Surrogate-model predictions

InGaZnO4 in P2/m, substitutional O on the Zn site in the first coordination shell of a vacancy left by a missing O atom, an ordered alloy by ML-HSE06 (remark: shallow levels aren't counted) → energy of the +3/+2 transition below the conduction band bottom 2.23 eV
GaAs in F-43m, +1 state of mobile interstitial Sc, zinc-blende by ML-estimated HSE06 → activation energy for migration 1.38 eV
anatase TiO2, Ga-on-Ti substitution paired with an interstitial Mn atom at nearest-neighbour distance by surrogate HSE06 (remark: shallow levels aren't counted) → transition level above valence band (+3/+2) 1.84 eV
2H-AlN, In occupying one Al site directly beside an empty Al lattice site by ML-HSE06 → complex binding energy for total charge -2 0.16 eV